Surrogate-model predictions

crystal	functional	work of separation [J/m²]
BP(111)B (F-43m) on a MgPSe3(0001) (R-3) substrate	ML-predicted r2SCAN+rVV10	0.72